Estimated by a model fitted to DFT

Fm-3m NbN(100) on P42/mnm ZnSb2O6(100) was studied in estimated r²SCAN+rVV10 (remark: this method failed a lab check: work of separation), where its ideal work of separation equals 2.8 J m-2.
P63/mmc Ti3Al(10-10) on P6/mmm ThNi2(0001) was studied in estimated r²SCAN+rVV10, where its ideal work of separation equals 4.53 J m-2.
a cubic HfRu(110)/tetragonal RuO2(110) stack was studied in estimated r²SCAN+rVV10, where its ideal work of separation equals 4.33 J m-2.
Within estimated r²SCAN+rVV10, a cubic SrTl(100)/tetragonal SrHBr(001) stack (remark: this method failed a lab check: work of separation) is found to have an ideal work of separation of 0.41 J m-2.
Within estimated r²SCAN+rVV10, a cubic Ca(111)/hexagonal C(0001) stack is found to have an ideal work of separation of 0.9 J m-2.
a cubic YB12(111)/cubic NdHg(111) stack was studied in estimated r²SCAN+rVV10, where its ideal work of separation equals 3.64 J m-2.
Within estimated r²SCAN+rVV10, an orthorhombic Ru2Si(001)/cubic SrN2O6(110) stack (remark: this method failed a lab check: work of separation) is found to have an ideal work of separation of 1.19 J m-2.
In2O3(01−12) (corundum type) covered by NiAl(110) was studied in estimated r²SCAN+rVV10 (remark: this method failed a lab check: a work of adhesion's change between two substrates), where its ideal work of separation equals 2.03 J m-2.
Within estimated r²SCAN+rVV10, a cubic ZnSe(110)/tetragonal InGaP2(112) [zincblende (110)] stack is found to have an ideal work of separation of 1.43 J m-2.
a rhombohedral Mo3Te4(11-20)/tetragonal Pt2Si(100) stack was studied in estimated r²SCAN+rVV10, where its ideal work of separation equals 1.11 J m-2.
a tetragonal Cu2ZnSiTe4(001)/tetragonal SnF4(001) stack was studied in estimated r²SCAN+rVV10, where its ideal work of separation equals 0.45 J m-2.
a cubic Cu(100)/cubic LaPt2(100) stack was studied in estimated r²SCAN+rVV10, where its ideal work of separation equals 2.94 J m-2.
Within estimated r²SCAN+rVV10, a tetragonal LaCuOSe(102)/orthorhombic SrHfO3(001) stack is found to have an ideal work of separation of 1.1 J m-2.
Within estimated r²SCAN+rVV10, a tetragonal TiAlN2(001) [rock salt (100)]/cubic NdZn(100) stack is found to have an ideal work of separation of 2.04 J m-2.
Within estimated r²SCAN+rVV10, P43212 Cu2S(100) on Pnnm InS(010) is found to have an ideal work of separation of 0.62 J m-2.
an InSe(0001) (P-6m2)/tetragonal CaGeN2(110) stack was studied in estimated r²SCAN+rVV10, where its ideal work of separation equals 0.39 J m-2.
Within estimated r²SCAN+rVV10, a cubic Pd13Te3(100)/hexagonal Be(10-11) stack is found to have an ideal work of separation of 3.5 J m-2.
Fm-3m Cu(100) on Pm-3m TbZn(100) was studied in estimated r²SCAN+rVV10, where its ideal work of separation equals 3.34 J m-2.
Within estimated r²SCAN+rVV10, P4132 Ta3Al2C(110) on P21/m NbSe3(001) is found to have an ideal work of separation of 2.31 J m-2.
a tetragonal MoSi2(110)/tetragonal Tb2O2Te(101) stack was studied in estimated r²SCAN+rVV10 (remark: this method failed a lab check: work of separation), where its ideal work of separation equals 1.27 J m-2.
a rhombohedral PdCoO2(01-12)/tetragonal BaZrN2(001) stack was studied in estimated r²SCAN+rVV10 (remark: this method failed a lab check: work of separation), where its ideal work of separation equals 1.22 J m-2.
Fm-3m AgBr(110) on Fd-3m Ge(100) was studied in estimated r²SCAN+rVV10, where its ideal work of separation equals 1.16 J m-2.
Within estimated r²SCAN+rVV10, an orthorhombic PdSi(011)/cubic LaRu2(100) stack is found to have an ideal work of separation of 3.33 J m-2.
Within estimated r²SCAN+rVV10, an orthorhombic SrCO3(101)/cubic MgS(100) stack is found to have an ideal work of separation of 0.48 J m-2.
Pmmn Ag3Sn(001) on Cmce LaOS(110) was studied in estimated r²SCAN+rVV10 (remark: this method failed a lab check: work of separation), where its ideal work of separation equals 0.71 J m-2.
a hexagonal Ti(0001)/trigonal CaSb2O6(11-20) stack was studied in estimated r²SCAN+rVV10 (remark: this method failed a lab check: work of separation), where its ideal work of separation equals 5.77 J m-2.
a cubic NbRh3(110)/orthorhombic Sr2Nb2O7(010) stack was studied in estimated r²SCAN+rVV10 (remark: this method failed a lab check: work of separation), where its ideal work of separation equals 1.79 J m-2.
Fm-3m Au(100) on F-43m InAs(110) was studied in estimated r²SCAN+rVV10 (remark: this method failed a lab check: work of separation), where its ideal work of separation equals 1.44 J m-2.
Within estimated r²SCAN+rVV10, a cubic HfMo2(111)/cubic TbMg(110) stack is found to have an ideal work of separation of 3.06 J m-2.
Pm-3n V3Si(100) on Fd-3m LaPt2(110) was studied in estimated r²SCAN+rVV10, where its ideal work of separation equals 3.16 J m-2.
Within estimated r²SCAN+rVV10, Pm-3n V3Sb(100) on P63/mmc MnAs(10-10) is found to have an ideal work of separation of 2.67 J m-2.
an orthorhombic Cu2GeTe3(010)/rhombohedral BiAlO3(11-20) stack was studied in estimated r²SCAN+rVV10 (remark: this method failed a lab check: work of separation), where its ideal work of separation equals 0.66 J m-2.